Estimated by a model fitted to DFT

We ran ML-estimated HSE06 on a Fe atom occupying a Ga lattice site next to an O interstitial defect in wurtzite GaN (P63mc) and found that its binding energy (energy cost of separating the pair) for Fermi level in the middle of the gap is 0.21 eV.
We ran ML-HSE06 on substitutional Te next to an O interstitial defect in diamond-cubic Ge and found that its binding energy (energy cost of separating the pair) for neutral defects is 0.11 eV.